A fitted model's guesses for materials that may not exist (not calculations):

ML-GGA-PBEsol run on Ti₃ScC₄ (Cmmm) finished: incompressibility = 237 GPa
ML-r²SCAN run on Al7Zn15Fe3Cu3Ag40 (I4/mmm) finished: incompressibility = 109 GPa